Estimates, from a fitted model

Columns: ML-estimated band gap energy [electron-volts]; ML-estimated thermal conductivity [W/(m K)]
As1.99Bi0.01S3, 2.48 1.73
Rb₄SnO₃, 2.49 1.04
NdTlTe₂, 0.96 0.96
La₃W(BrO₂)₃, 3.58 1.41
Ag₀.₉₆K₀.₀₄AlSeO, 2.31 0.99
orthorhombic Cu₂Os₂C₇ (Imma, no. 74), 1.23 20.7
Sr₂Se₅Cu₂P, 2.12 0.88
TiTe₁.₆Se₀.₄O₆, 3.20 1.11
Ag3V9(TeO8)4, 2.21 1.21
NaNdSe₂, 2.84 2.41
orthorhombic YbSe₃B (Cmcm, no. 63), 1.42 1.83
monoclinic MnS₁.₈₈O₀.₁₂ (C2/m, no. 12), 1.89 2.90
K₃CeP₂S₃.₂Se₄.₈, 2.18 0.86
Sr₂Mg(BO₂)₆, 7.32 3.48
SmPb2Se2I3O15, 3.84 0.76
Cs1.3Rb0.7CuCl2Br2, 1.86 0.65
Si₀.₉₉Sb₀.₀₁, 1.08 57
Hf₀.₇Ti₀.₃S₂, 1.17 3.91
Y0.2La0.8P5 (P21/m), 0.73 2.61
ZnN2O6, 4.50 1.96
Ca3Nd3Sn2P3O7, 1.66 1.86
Ga₄Ge₀.₀₃Sn₀.₉₇S₇, 3.16 1.31
NiB₁₂H₁₀O₂₄, 4.41 4.03
Pb₀.₉₉Mg₀.₀₁Te₀.₄₅Se₀.₃₅S₀.₂, 0.35 0.96
CsRu₀.₆Os₁.₄O₆, 0.38 2.29
Cs₅Co₃SO₁₀, 1.99 1.40
ZnPtO₃, 2.07 8.4
SnRbS₄AgHg, 1.88 0.450
RbLaSiSe4, 2.97 0.84
Pd₀.₉Pt₀.₁S₂, 0.68 33.5
CdSi₂MgAs₄, 1.84 4.64
BaAg2GeSe2S2 (C2), 1.77 0.488